These calculated values have been blurred a little, so none is exact

| formula | symmetry | system | method | remark | result |
|---|---|---|---|---|---|
| o-hafnium dioxide | Pca21 | La(Hf)–H(i) center | approximate HSE06 hybrid DFT | - | association energy (energy released on pairing) for (La(Hf)–H(i)) (q = 0) from La(Hf) (q = -1) + H(i) (q = +1) 0.18 eV |
| lanthanum(III) oxide | P-3m1 | migration of the He interstitial, hexagonal, net charge 0 | approximate r2SCAN meta-GGA | The lowest form's or the saddle's largest moves, in the smaller cell and then in HSE06, add up to over 0.8 Å, so HSE06's value is less sure | migration barrier in the (0 0 1) plane 0.94 eV |
| carbon | Fd-3m | Ge(C)–C(i) center | approximate HSE06 hybrid DFT | - | association energy (energy released on pairing) for EF at the VBM 1.06 eV |
| titanium(IV) oxide | P42/mnm | Zr–vacancy pair moving on the Ti sublattice, rutile, net charge -4 | approximate r2SCAN meta-GGA | - | migration energy barrier along the [0 0 1] direction 2.28 eV |
| gallium monoarsenide | F-43m | migration of the Si interstitial, zinc-blende, doubly positive | approximate r2SCAN meta-GGA | - | energy barrier for three-dimensional migration 0.91 eV |
| α-Al2O3 | R-3c | Cl on O's site next to Zn on Al's site | approximate HSE06 hybrid DFT | - | (+/2+) level relative to the valence band maximum 0.68 eV |
| β-trisilicon tetranitride | - | C(N)–Mg(Si) center | approximate HSE06 hybrid DFT | C_N–Mg_Si can rearrange into a lower defect | (-/0) level's depth below the conduction band minimum 3.91 eV |
| gallia | C2/m | Ti–vacancy pair moving on the Ga sublattice, β-phase, doubly negative | approximate HSE06 hybrid DFT | - | migration energy barrier along the [0 1 0] direction 2.57 eV |
| baddeleyite (zirconium oxide) | - | C(O)–F(O) center | approximate HSE06 hybrid DFT | the host may rearrange around C_O(+4) | association energy (energy released on pairing) for (C(O)–F(O)) (q = +5) from C(O) (q = +4) + F(O) (q = +1) -0.11 eV |
| carborundum | P63mc | migration of the Zn interstitial, 4H, doubly positive | approximate r2SCAN meta-GGA | - | migration barrier in the (0 0 1) plane 1.76 eV |
| titanium(IV) carbide | Fm-3m | Mg–vacancy pair moving on the Ti sublattice, rock-salt | approximate r2SCAN meta-GGA | The search reached its limit of time before it had tried every likely hop, so a lower path is likelier than usual; In r2SCAN the search met a form with two or more host atoms on other elements' sites, 3.7 eV under the path's top; The C atoms round a vacancy of Ti can bond to each other in many ways, of which a search meets only some | energy barrier for three-dimensional migration 6.46 eV |
| zirconium(IV) silicate | I41/amd | migration of the Pd interstitial, zircon-type, net charge 0 | approximate HSE06 hybrid DFT | - | migration energy barrier along the [0 0 1] direction 0.09 eV |
| wurtzite aluminium nitride | - | Sc(Al)–Va(N) center | approximate HSE06 hybrid DFT | - | (2+/3+) level relative to the valence band maximum 0.59 eV |
| boron nitride | F-43m | migration of the In interstitial, zinc-blende, singly positive | approximate HSE06 hybrid DFT | - | energy barrier for three-dimensional migration 6.77 eV |
| platinum | Fm-3m | vanadium–vacancy pair moving on the Pt sublattice, fcc | approximate r2SCAN meta-GGA | In r2SCAN the guest polarises the host, so that the supercell has 14 Bohr magnetons at the lowest form, and 4 at the saddle | energy barrier for three-dimensional migration 1.37 eV |
| wurtzite gallium mononitride | P63mc | B(Ga)–Va(Ga) center | approximate HSE06 hybrid DFT | B_Ga–v_Ga can rearrange into a lower defect | (2-/-) level relative to the valence band maximum 1.99 eV |
| indium monophosphide | F-43m | migration of the Ru interstitial, zinc-blende, net charge 0, unpaired electrons: 2 | approximate HSE06 hybrid DFT | - | energy barrier for three-dimensional migration 0.33 eV |
| 2H-tungsten(IV) selenide | - | N(Se)–O(Se) center | approximate HSE06 hybrid DFT | - | (-/0) level's depth below the conduction band minimum 0.88 eV |
| bixbyite indium sesquioxide | - | C(O)–F(O) center | approximate HSE06 hybrid DFT | - | (-/+) level relative to the valence band maximum 2.41 eV |
| tantalum(III) nitride | P-6m2 | Ge–vacancy pair moving on the Ta sublattice, WC-type | approximate r2SCAN meta-GGA | - | migration barrier in the (0 0 1) plane 2.8 eV |
| AlAs | F-43m | Ca migration by the vacancy mechanism, zinc-blende, on Al's site, paired with a vacancy of Al, charge -4 | approximate r2SCAN meta-GGA | The guest and the vacancy have formal charges of one sign, so they may repel, and be kept together only by the definition; In r2SCAN a form with the empty site further from the guest, or the host further rearranged, lies up to 0.1 eV below the lowest compact form; The r2SCAN search in 216 sites also met a path whose top is at only about 1.5 eV | energy barrier for three-dimensional migration 2.15 eV |
| diamond cubic elemental silicon | - | Ge(Si)–Sb(Si) center | approximate HSE06 hybrid DFT | - | association energy (energy released on pairing) for EF at midgap 0.32 eV |
| tin(II) oxide | P4/nmm | migration of the Mo interstitial, tetragonal, doubly positive, unpaired electrons: 2 | approximate HSE06 hybrid DFT | The search reached its limit of time before it had tried every likely hop, so a lower path is likelier than usual | migration barrier in the (0 0 1) plane 1.53 eV |
| alpha-quartz silicon(IV) oxide | - | Mg(Si)–Cu(i) center | approximate HSE06 hybrid DFT | Mg_Si–Cu_i can rearrange into a lower defect | association energy (energy released on pairing) for (Mg(Si)–Cu(i)) (q = -1) from Mg(Si) (q = -2) + Cu(i) (q = +1) 3.18 eV |